Predictions of a model fitted to DFT:

Ta3Co3GaSiAs (space group Cmm2, #35) by ML-r2SCAN -> formation energy -0.5 eV per atom
La8ScCuPt2 (space group P-1) by ML-r2SCAN -> formation energy -0.4 eV per atom
La3FeRh (space group I-4m2) by ML-r2SCAN -> formation energy -0.2 eV per atom
SrTi(BO3)2 (space group R-3) by ML-r2SCAN -> formation energy -3.1 eV per atom
Cs2Pd3 (space group C2/m, #12) by ML-r2SCAN -> formation energy -0.1 eV per atom
Sc2Ta2CrFeRu (space group I4/mmm, #139) by ML-r2SCAN -> formation energy -0.2 eV per atom
Mg7CuGePt6Rh (space group P1, #1) by ML-r2SCAN -> formation energy -0.7 eV per atom
ZrRuMoTl (space group F-43m, #216) by ML-revTPSS -> formation energy 0.0 eV per atom
KZn6As12C6O10 (space group P-3m1, #164) by ML-r2SCAN -> formation energy -0.8 eV per atom
Y2CrAs (space group R-3m, #166) by ML-r2SCAN -> formation energy -0.7 eV per atom
La2Mn2Zn15 (space group R-3m, #166) by ML-r2SCAN -> formation energy -0.3 eV per atom
NaY2CrO6 (space group P-1, #2) by ML-r2SCAN+U -> formation energy -2.9 eV per atom
LiPrSnS3 (space group C2, #5) by ML-r2SCAN+rVV10 -> formation energy -1.5 eV per atom
LaTcO5 (space group P4/nmm, #129) by ML-r2SCAN -> formation energy -2.3 eV per atom
SrYFe6 (space group R3m, #160) by ML-r2SCAN -> formation energy 0.2 eV per atom
LiBrF6·3H2O (space group P63mc, #186) by ML-r2SCAN+rVV10 -> formation energy -1.4 eV per atom